# Approximate values from a learned model for real and hypothetical materials

When β-Al0.75Ga1.25O3/β-AlGaO3 on β-Al1.25Ga0.75O3(001) is calculated with an ML model of a dielectric-dependent hybrid with spin–orbit coupling (remark: this method failed a lab check), the electron barrier from the first layer into the second is 0.30 eV.
We ran ML-r2SCAN+rVV10 on monoclinic InIrF₆ in C2/m, No. 12 and found that its hole mass is 8.3 m_e.
We ran ML-r2SCAN on the (041) facet of orthorhombic ZrVB₄ in Pbam, No. 55 and found that its work function is 4.32 eV.
We ran ML-r2SCAN on monoclinic YVO₄ (yttrium orthovanadate) in P2₁/c, No. 14 (temperature: 300) and found that its mean lattice thermal conductivity with one isotope of each element at 300 K by the Boltzmann equation in r2SCAN is 2.42 W/(m K).
We ran ML-r2SCAN+U on VCl2 in Pnnm (remark: without LO-TO splitting) and found that its highest zone-center phonon frequency is 316 cm⁻¹.
We ran ML-r2SCAN on triclinic CaMgMo₆Se₈ in P1, No. 1 and found that its formation energy is -0.89 eV per atom.
When amorphous Al15Se85 is calculated with ML-r2SCAN+rVV10 (remark: a learned potential made the glass), the formation energy is -0.20 eV/atom.
We ran ML-r2SCAN on Tm2O2S in P-3m1 (at 300 K) and found that its isotopically pure lattice thermal conductivity is 16.9 W/(m K).